Estimates, from a fitted model

# ML-estimated atomic volume Ω [Å³]; ML-estimated Debye temperature Θ_D [K]; ML-estimated elastic modulus [GPa]
PH3OF6, 11.12 250 18
Mn3Cu0.84Zn0.16N0.9, 12.01 430 200
Cs2Ca3Ge6O16 [P-1], 15.63 360 80
GaS2NI4, 35.3 110 14
AlC3NO2Br5, 24.8 150 13
RbVS2I4F4, 27.2 140 18
BaHo2Se3.92Te0.08, 28.4 220 71
NiIrO3, 10.03 390 190
Rb2CrCl6, 26.7 170 18
ZrTaGeN3, 12.11 460 280
Eu3NbO7, 13.74 390 180
KNaTiF6, 15.16 330 43
K2TeSe2N6, 21.2 200 24
K3Ca6BrO10, 15.48 470 110
Ca2IN, 22.8 310 90
NaPCuS4, 21.9 240 30
K4LaBr3F16, 17.69 200 22
Pt0.98Ir0.02Sb2, 22.3 290 170
In2NiTe4, 30.3 170 40
SnH3V2Br2O2, 15.43 230 47
PrH3C7NO5, 11.24 320 37
MgK2H12Se2O14, 11.14 330 32
Li3ZrF7, 10.80 480 90
Sn0.73In0.27Te, 31.5 190 53